Approximate values: calculated results with some random noise added.

Approximate r2SCAN meta-GGA vacancy formation energy for Ga migration by the vacancy mechanism in Cu (Fm-3m, fcc, on Cu's site, paired with a vacancy of Cu): about 0.98 eV.
System: vacancy-mediated titanium diffusion on the tantalum sublattice in bcc Ta (Im-3m); functional: approximate r2SCAN meta-GGA; vacancy formation energy: 3.12 eV.
The short answer is that the approximate r2SCAN meta-GGA vacancy formation energy for vacancy-mediated tin diffusion on the titanium sublattice in hcp Ti (P6_3/mmc) is 2.29 eV.
For In migration by the vacancy mechanism in Ti (P63/mmc, hcp, on Ti's site, paired with a vacancy of Ti), the approximate r2SCAN meta-GGA vacancy formation energy is about 2.7 eV.
For the vacancy formation energy for vacancy-mediated tantalum diffusion on the tungsten sublattice in W, the approximate r2SCAN meta-GGA value is 3.29 eV.
For vacancy-mediated tin diffusion on the aluminum sublattice in Al, the vacancy formation energy expected from approximate r2SCAN meta-GGA is 1.0 eV.
Property: vacancy formation energy; system: vacancy-mediated tungsten diffusion on the molybdenum sublattice in Mo; approximate r2SCAN meta-GGA value: about 3.1 eV.
